Actually the ML-estimated zero-frequency dielectric constant of MgPdPb3O6 is 33. Short answer: ML-estimated static dielectric constant of Fe$_{0.29}$Mn$_{0.71}$Al$_2$O$_4$ is 8.8. Likewise, Ba$_2$NbIn$_{0.05}$Fe$_{0.95}$Mo$_{0.02}$O$_{6.06}$ possesses an ML-estimated static relative permittivity of 49. AgCoCl$_3$ has an ML-estimated static dielectric constant of 7.2. We take the ML-estimated static permittivity of Ca$_2$FeSi$_2$O$_7$ to be 10.